Estimates for ideal, clean interfaces

With ML-estimated r²SCAN+rVV10, we obtain for Pm-3m MgPd(110) on P-62m Pd2Ge(11-21) an ideal work of separation of 2.49 J m⁻².
With ML-estimated r²SCAN+rVV10, we obtain for a film of TiN(100) on InN(0001)B (remark: this method failed a lab check: work of separation) an ideal work of separation of 2.57 J m⁻².
With ML-estimated r²SCAN+rVV10, we obtain for a film of Ag3Sn(001) on KHoS2(10-11) (remark: this method failed a lab check: work of separation) an ideal work of separation of 0.63 J m⁻².
Calculations on a film of TcP3(100) on BaI2(100) with ML-estimated r²SCAN+rVV10 yield an ideal work of separation of 0.58 J m⁻².
With ML-estimated r²SCAN+rVV10, we obtain for a film of Ti3SiC2(0001) on BaCO3(001) (remark: this method failed a lab check: work of separation) an ideal work of separation of 0.96 J m⁻².
With ML-estimated r²SCAN+rVV10, we obtain for Nb(110) on WO3(010) (monoclinic tungsten trioxide structure) (remark: this method failed a lab check: a work of adhesion's change between two substrates) an ideal work of separation of 2.61 J m⁻².
With ML-estimated r²SCAN+rVV10, we obtain for a film of ScAl3C3(0001) on CaPdF6(01-12) an ideal work of separation of 4.14 J m⁻².
Calculations on I4/mmm In(001) on P-6m2 TaN(10-10) with ML-estimated r²SCAN+rVV10 yield an ideal work of separation of 1.1 J m⁻².
Calculations on a film of BeSe(111)A on CaCrO4(100) with ML-estimated r²SCAN+rVV10 yield an ideal work of separation of 1.09 J m⁻².
With ML-estimated r²SCAN+rVV10, we obtain for I4/mmm MoSi2(001) on P63/mmc Er(0001) an ideal work of separation of 3.93 J m⁻².
Calculations on Ce(111)/rock salt-type LiCl(001) with ML-estimated r²SCAN+rVV10 (remark: this method failed a lab check: a work of adhesion's change between two substrates) yield an ideal work of separation of 0.49 J m⁻².
With ML-estimated r²SCAN+rVV10, we obtain for Sr(111)/rutile-type MgF2(101) (remark: this method failed a lab check: a work of adhesion's change between two substrates) an ideal work of separation of 0.52 J m⁻².
Calculations on P63/mmc Os(0001) on P63/mcm Y5Ge3(0001) with ML-estimated r²SCAN+rVV10 yield an ideal work of separation of 3.63 J m⁻².
Calculations on a film of Mo(100) on HoS(100) with ML-estimated r²SCAN+rVV10 yield an ideal work of separation of 2.37 J m⁻².
With ML-estimated r²SCAN+rVV10, we obtain for a film of InAs(111)A on Cr2O3(0001) an ideal work of separation of 0.98 J m⁻².
With ML-estimated r²SCAN+rVV10, we obtain for a film of Ni2B(110) on Ti5Al2C3(0001) an ideal work of separation of 4.92 J m⁻².